- Pd₉SSb₂ (P4/mmm): ML-r2SCAN meta-GGA CIELAB lightness L* 82.7
- ZnGa₄CuSi₂Sb₂Ru₅ (P3m1): ML-r2SCAN meta-GGA CIELAB lightness L* 73.8
- Zn₂Rh₃Ti₂ (C2/m): ML-r2SCAN meta-GGA CIELAB lightness L* 76.6
- Sc₄AuB₃ (P6₃/mmc): ML-r2SCAN meta-GGA CIELAB lightness L* 76.2
- PtAu3Ga8 (Pnma): ML-r2SCAN meta-GGA CIELAB lightness L* 83.2
- BiZn₁₀Sr (Pmmm): ML-r2SCAN meta-GGA CIELAB lightness L* 88.6
- AlRuNiZr (F4̄3m): ML-r2SCAN meta-GGA CIELAB lightness L* 72.5
- ZrCoPtIn (F-43m): ML-r2SCAN meta-GGA CIELAB lightness L* 75.6
- Co₄ScB (P6/mmm): ML-r2SCAN meta-GGA CIELAB lightness L* 81.0
- Ga₇ZnBa₂ (P4̄m2): ML-r2SCAN meta-GGA CIELAB lightness L* 81.0
- ZnIrPdBa₂ (P2₁/m): ML-r2SCAN meta-GGA CIELAB lightness L* 72.6
- Cu₆Sc₂ZrMgO₅ (P4/mmm): ML-r2SCAN meta-GGA CIELAB lightness L* 68.8
- ZrScS₂ (P6₃/mmc): ML-r2SCAN+rVV10 CIELAB lightness L* 77.1
- Pd₃RhV₂ (Pmm2): ML-r2SCAN meta-GGA CIELAB lightness L* 83.4
- Sn₃Mg₄Hf₃Sb₂ (P4̄2m): ML-r2SCAN meta-GGA CIELAB lightness L* 75.6
- SrCaRuS4 (I4mm): ML-r2SCAN meta-GGA CIELAB lightness L* 61.7
- ZnRhSc₂ (R3m): ML-r2SCAN+rVV10 CIELAB lightness L* 71.9
- Pd₂Ir₁₂AgMg (C2/m): ML-r2SCAN meta-GGA CIELAB lightness L* 88.8
- Zr2Pd3In (P21/m): ML-r2SCAN meta-GGA CIELAB lightness L* 74.9
- Th6Tl3Cu4Ni2 (P2221): ML-r2SCAN meta-GGA CIELAB lightness L* 81.6
- Zr₆CaN (P1̄): ML-r2SCAN meta-GGA CIELAB lightness L* 78.3
- Bi₃PtCa₂ (Fmmm): ML-r2SCAN+rVV10 CIELAB lightness L* 76.6
- In₂HfSc (P4/mmm): ML-r2SCAN meta-GGA CIELAB lightness L* 74.1
- Zr3SiN2 (P63/mmc): ML-r2SCAN meta-GGA CIELAB lightness L* 86.1
- GaZn₁₁Y (C2/m): ML-r2SCAN meta-GGA CIELAB lightness L* 87.2
- Pt₄MgY₂Ge₃ (P4̄m2): ML-r2SCAN meta-GGA CIELAB lightness L* 71.2
- TiSbTe₄ (P4/mcc): ML-r2SCAN+rVV10 CIELAB lightness L* 73.7
- SnPaTl₂Se₄ (P2/m): ML-r2SCAN+rVV10 CIELAB lightness L* 66.2
- Ta6RhF2 (P-62m): ML-r2SCAN meta-GGA CIELAB lightness L* 79.5
- Pd₈Cu₇In₂Sc₈ (R3̄m): ML-r2SCAN meta-GGA CIELAB lightness L* 74.0
- Ga₂Np (P6/mmm): ML-r2SCAN meta-GGA CIELAB lightness L* 74.3
- Re2P3Ru3W (R3m): ML-r2SCAN meta-GGA CIELAB lightness L* 79.4